- AgGaS2(101) [I-42d] covered by ZnRh2O4(100) [Fd-3m]: ML-r²SCAN+rVV10 with HSE06 band edges valence offset (film less substrate) -0.4 eV
- ZrOS(110) [P213] covered by CaF2(110) [Fm-3m]: ML-r²SCAN+rVV10 with HSE06 band edges valence offset (film less substrate) -4.0 eV
- Pnma LaScO3(100) on P21/m Zn3Mo2O9(001), fit 3: ML-r²SCAN+rVV10 with HSE06 band edges valence offset (film less substrate) 0.2 eV
- SrTiO3(100) [Pm-3m] covered by CaF2(111) [Fm-3m]: ML-r²SCAN+rVV10 with HSE06 band edges valence offset (film less substrate) -2.9 eV
- C2/c Lu2SiO5(10-1) on P-3m1 Nd2O2S(0001): ML-r²SCAN+rVV10 with HSE06 band edges (remark: 4f levels left out) valence offset (film less substrate) -1.6 eV
- Fm-3m NaF(100) on R-3c Al2O3(11-23): ML-r²SCAN+rVV10 with HSE06 band edges valence offset (film less substrate) -2.7 eV
- TiO2(101) [P42/mnm] covered by XeF2(110) [I4/mmm]: ML-r²SCAN+rVV10 with HSE06 band edges valence offset (film less substrate) -0.7 eV
- GaAs(100) [F-43m] covered by SiSe2(010) [Ibam]: ML-r²SCAN+rVV10 with HSE06 band edges valence offset (film less substrate) -2.1 eV
- PbS(111) [Fm-3m] covered by Li3N(11-20) [P6/mmm]: ML-r²SCAN+rVV10 with HSE06 band edges valence offset (film less substrate) -0.2 eV
- BaB2O4(11-20) [R3c] covered by BeSe(100) [F-43m]: ML-r²SCAN+rVV10 with HSE06 band edges valence offset (film less substrate) 3.3 eV
- R-3m TlErS2(0001) on I-4 ZnGa2S4(100): ML-r²SCAN+rVV10 with HSE06 band edges (remark: 4f levels left out) valence offset (film less substrate) 3.3 eV
- BaCu4S3(010) [Cmcm] covered by LiNbO2(0001) [P63/mmc]: ML-r²SCAN+rVV10 with HSE06 band edges valence offset (film less substrate) 0.2 eV
- RbO(011) [Immm] covered by CaB2O4(101) [Pbcn]: ML-r²SCAN+rVV10 with HSE06 band edges valence offset (film less substrate) -4.5 eV
- R-3m LaCuO2(01-12) on P-4m2 AlInP2(112) [zincblende (110)], fit 4: ML-r²SCAN+rVV10 with HSE06 band edges valence offset (film less substrate) -1.1 eV
- CsPbBr3(010) [Pnma] covered by CsCl(110) [Pm-3m]: ML-r²SCAN+rVV10 with HSE06 band edges valence offset (film less substrate) -2.0 eV
- ZrS2(0001) [P-3m1] covered by Na2PtO2(001) [Immm]: ML-r²SCAN+rVV10 with HSE06 band edges valence offset (film less substrate) 0.5 eV
- CaO(100) [Fm-3m] covered by KErS2(10-14) [R-3m]: ML-r²SCAN+rVV10 with HSE06 band edges (remark: 4f levels left out) valence offset (film less substrate) 1.0 eV
- Fm-3m Tl2PtCl6(100) on F-43m BeSe(110): ML-r²SCAN+rVV10 with HSE06 band edges valence offset (film less substrate) -1.1 eV
- SiO2(10-10) [P3221] covered by SrO(100) [Fm-3m]: ML-r²SCAN+rVV10 with HSE06 band edges valence offset (film less substrate) 1.3 eV
- Ga2O3(100) [C2/m] covered by BiGaO3(100) [Pcca]: ML-r²SCAN+rVV10 with HSE06 band edges valence offset (film less substrate) 1.0 eV
- GaSe(0001) [P-6m2] covered by Xe(100) [Fm-3m]: ML-r²SCAN+rVV10 with HSE06 band edges valence offset (film less substrate) -2.7 eV
- BaF2(111) [Fm-3m] covered by SrSe(100) [Fm-3m]: ML-r²SCAN+rVV10 with HSE06 band edges valence offset (film less substrate) 4.8 eV
- AlGaAs2(100) [P-4m2] [zincblende (110)] covered by LiZnP(110) [F-43m]: ML-r²SCAN+rVV10 with HSE06 band edges valence offset (film less substrate) 0.0 eV
- P42/mnm TiO2(110) on Pnma Sb2S3(100): ML-r²SCAN+rVV10 with HSE06 band edges valence offset (film less substrate) -2.1 eV